Machine-learning estimates, not calculations

Crystal; Functional; Remark; Work of separation [J/m²]
tetragonal TiAl₃(112) with a tetragonal TiH₂(112) overlayer; ML-predicted r2SCAN+rVV10; -; 2.38
rhombohedral CsICl₂(101̄1) with a hexagonal C(0001) overlayer; ML-predicted r2SCAN+rVV10; this method failed a lab check: work of separation; 0.25
tetragonal Nb₄N₅(100) with a CsCl-type HoRh(111) overlayer; ML-predicted r2SCAN+rVV10; -; 3.1
P63/mmc Ti2GaN(10-11) on Pm-3m YbPd(110); ML-predicted r2SCAN+rVV10; -; 2.24
rhombohedral B₆P(101̄1) with a cubic SrMg(110) overlayer; ML-predicted r2SCAN+rVV10; this method failed a lab check: work of separation; 2.41
CoSi₂(110)–Ce(001) interface; ML-predicted r2SCAN+rVV10; this method has passed no lab check, and failed one on pairs that react; 3.78
rhombohedral B₁₃C₂(011̄5) with a B2 YbIn(110) overlayer; ML-predicted r2SCAN+rVV10; -; 2.72
ZnF₂(100)–Os(0001) interface; ML-predicted r2SCAN+rVV10; this method has passed no lab check, and failed one on pairs that react; 0.86
orthorhombic Na₃AgO₂(001) with a FeSi-type PdGa(100) overlayer; ML-predicted r2SCAN+rVV10; this method failed a lab check: work of separation; 0.9
Pnnm FeAs2(101) on P63/mmc SrCuAs(10-10); ML-predicted r2SCAN+rVV10; -; 1.25
cubic YPt₃(100) with a cubic TiC(100) overlayer; ML-predicted r2SCAN+rVV10; -; 3.22
rhombohedral Ga₃PO₇(112̄0) with a tetragonal WSi₂(001) overlayer; ML-predicted r2SCAN+rVV10; this method failed a lab check: work of separation; 2.5
trigonal SrSb₂O₆(112̄0) with a CsCl-type YAg(111) overlayer; ML-predicted r2SCAN+rVV10; this method failed a lab check: work of separation; 4.06
trigonal CaMg₂N₂(0001) with a cubic V₃Sn(111) overlayer; ML-predicted r2SCAN+rVV10; this method failed a lab check: work of separation; 2.53
trigonal HfS₂(0001) with a B1 TbTe(100) overlayer; ML-predicted r2SCAN+rVV10; this method failed a lab check: work of separation; 0.72
orthorhombic Ca₃SiO(001) with a cubic Fe(110) overlayer; ML-predicted r2SCAN+rVV10; this method failed a lab check: work of separation; 1.36